CsDy2Cl7 (space group Pnma) was studied in ML-r2SCAN+rVV10, where its hole mass equals 4.7 m_e.
Within ML-r2SCAN, rhombohedral Pb1 S10 Y6 (space group R-3c, no. 167) is found to have a hole mass of 1.15 m_e.
Within ML-r2SCAN+U, triclinic Mn3 O10 Zn1 (space group P1, no. 1) is found to have a hole mass of 24.9 m_e.
orthorhombic Bi1 K2 O8 P1 W1 (space group Ibca, no. 73) was studied in ML-r2SCAN, where its hole mass equals 2.61 m_e.
Within ML-r2SCAN, monoclinic Cl3 F5 Te1 Ti1 (space group Cm, no. 8) is found to have a hole mass of 5.5 m_e.
monoclinic B2 H5 N1 O4 (space group P2$_1$/c, no. 14) was studied in ML-r2SCAN+rVV10, where its hole mass equals 10.8 m_e.
tetragonal Cd1 Cl4 Na1 Rb1 (space group P4/m, no. 83) was studied in ML-r2SCAN+rVV10, where its hole mass equals 3.03 m_e.
tetragonal Cl2 Cs2 Hf1 I4 (space group I4/mmm, no. 139) was studied in ML-r2SCAN+rVV10, where its hole mass equals 1.01 m_e.
YCrF6 (space group C2) was studied in ML-r2SCAN+U+rVV10, where its hole mass equals 21.8 m_e.
monoclinic Cu1 F8 Ta1 (space group C2/m, no. 12) was studied in ML-r2SCAN+rVV10, where its hole mass equals 11.3 m_e.
Within ML-r2SCAN+D4, without spin-orbit coupling, averaged at 300 K, over all directions, CoGe7S4O4 (space group P-1) is found to have a mean hole mass of 1.53 mₑ.
Within ML-r2SCAN, hexagonal Ga2 O9 Ti3 (space group P6$_3$/m, no. 176) is found to have a hole mass of 4.2 m_e.
tetragonal F2 Gd1 Lu1 Te2 (space group P-4m2, no. 115) was studied in ML-r2SCAN, where its hole mass equals 0.47 m_e.
rhombohedral In1 O6 Sc1 Zn3 (space group R3m, no. 160) was studied in ML-r2SCAN, where its hole mass equals 2.47 m_e.
triclinic O48 Pb1 Sb15 Ti12 (space group P1, no. 1) was studied in ML-r2SCAN, where its hole mass equals 9.0 m_e.
Cu2BeSiO4 (space group I-42m) was studied in ML-r2SCAN, where its hole mass equals 3.8 m_e.
Within ML-r2SCAN+rVV10, Cd2TeSe (space group P3m1) is found to have a hole mass of 0.70 m_e.
Within ML-r2SCAN, monoclinic Ba1 Mg2 Ni1 O12 Pr4 (space group P2$_1$/c, no. 14) is found to have a hole mass of 4.2 m_e.
Within ML-r2SCAN+rVV10, rhombohedral Ag2 Cl6 Mg1 Sr1 (space group R3, no. 146) is found to have a hole mass of 3.4 m_e.
Within ML-r2SCAN+rVV10, Cs2NaTmCoWS7 (space group C2221) is found to have a hole mass of 3.9 m_e.
Within ML-r2SCAN, trigonal Cu1 F6 Ge1 Mg1 (space group P312, no. 149) is found to have a hole mass of 7.7 m_e.
Within ML-r2SCAN, trigonal F6 Rh1 Tl2 (space group P-3m1, no. 164) is found to have a hole mass of 9.3 m_e.
Within ML-r2SCAN+U+rVV10, MnAl2S2Cl6 (space group C2/m) is found to have a hole mass of 2.79 m_e.
monoclinic Fr1 Ge1 Na1 S2 (space group C2/m, no. 12) was studied in ML-r2SCAN+rVV10, where its hole mass equals 2.38 m_e.